Estimates from a network trained on simulations for real and hypothetical materials:

With ML-r2SCAN meta-GGA, we obtain for La<sub>2</sub>Ir<sub>3</sub>GaGe<sub>4</sub>(102) surface (P-4m2, no. 115) a surface energy σ of 1.26 J/m^2.
With ML-DFT (PBEsol), we obtain for the (101) surface of Au3Zn5 (Cmmm) a surface energy σ of 0.97 J/m^2.
Calculations on the (100) surface of Y2ZrO5 (Cmcm) with ML-r²SCAN+U yield a surface energy σ of 1.01 J/m^2.
Calculations on Mn<sub>3</sub>N(010) surface (Cmc2<sub>1</sub>, no. 36) with ML-r2SCAN meta-GGA yield a surface energy σ of 1.43 J/m^2.
Calculations on GaHf<sub>2</sub>TaO<sub>8</sub>(100) surface (I-42m, no. 121) with ML-r2SCAN meta-GGA yield a surface energy σ of 1.42 J/m^2.
With ML-r2SCAN meta-GGA, we obtain for Li<sub>9</sub>Ti<sub>14</sub>SiPd<sub>5</sub>(10-11) surface (P6<sub>3</sub>/mmc, no. 194) a surface energy σ of 1.44 J/m^2.
With ML-r2SCAN meta-GGA, we obtain for the (102) surface of CoNi3Ag3Bi9 (P-4c2) a surface energy σ of 0.56 J/m^2.
With ML-r2SCAN meta-GGA, we obtain for the (061) surface of Hf2GaSb7Pt7Rh14 (Cmmm) a surface energy σ of 1.43 J/m^2.
Calculations on LuTaGe<sub>4</sub>(102) surface (Amm2, no. 38) with ML-r2SCAN meta-GGA yield a surface energy σ of 1.14 J/m^2.
With ML-r2SCAN meta-GGA, we obtain for the (212) surface of Ti2Ni9Cu (P4/mmm) a surface energy σ of 2.43 J/m^2.
Calculations on Ca<sub>2</sub>Ga<sub>2</sub>Se<sub>2</sub>S<sub>3</sub>(10-1) surface (P-1, no. 2) with ML-r2SCAN meta-GGA yield a surface energy σ of 0.33 J/m^2.
Calculations on the (023) surface of PdZn2In (Cmcm) with ML-r2SCAN meta-GGA yield a surface energy σ of 0.93 J/m^2.
With ML-r2SCAN meta-GGA, we obtain for La<sub>3</sub>CuGa<sub>2</sub>Al<sub>3</sub>(20-21) surface (P-62m, no. 189) a surface energy σ of 1.06 J/m^2.
With ML-r2SCAN meta-GGA, we obtain for MgTi<sub>2</sub>Nb<sub>2</sub>FeSi(101) surface (Pnma, no. 62) a surface energy σ of 1.91 J/m^2.
Calculations on monoclinic Rb₂LiBP₂(112̄) surface (C2/m, #12) with ML-r2SCAN meta-GGA yield a surface energy σ of 0.27 J/m^2.
With ML-r²SCAN+rVV10, we obtain for Ge<sub>12</sub>H<sub>8</sub>Ca<sub>2</sub>O<sub>6</sub>(010) surface (P2<sub>1</sub>/c, no. 14) a surface energy σ of 0.50 J/m^2.
With ML-r2SCAN meta-GGA, we obtain for the (21-30) surface of Sc2SnSe (P63/mmc) a surface energy σ of 0.82 J/m^2.
With ML-r2SCAN meta-GGA, we obtain for the (001) surface of Lu4In2O (I4/mmm) a surface energy σ of 0.82 J/m^2.
With ML-r²SCAN+rVV10, we obtain for PtOsP<sub>8</sub>Br<sub>24</sub>(0001) surface (R3m, no. 160) a surface energy σ of 0.13 J/m^2.
With ML-r2SCAN meta-GGA, we obtain for the (001) surface of Mg2NbIr3 (Cmmm) a surface energy σ of 2.21 J/m^2.
Calculations on CrNi<sub>3</sub>Ir<sub>4</sub>(001) surface (P4/nmm, no. 129) with ML-r2SCAN meta-GGA yield a surface energy σ of 2.60 J/m^2.
With ML-r²SCAN+rVV10, we obtain for Ca<sub>2</sub>La<sub>2</sub>O<sub>5</sub>(11-20) surface (P6<sub>3</sub>mc, no. 186) a surface energy σ of 1.08 J/m^2.
Calculations on MgCoAs(211) surface (I4/mmm, no. 139) with ML-r2SCAN meta-GGA yield a surface energy σ of 1.03 J/m^2.
With ML-r2SCAN meta-GGA, we obtain for LuFeO<sub>3</sub>(210) surface (Pnma, no. 62) a surface energy σ of 1.42 J/m^2.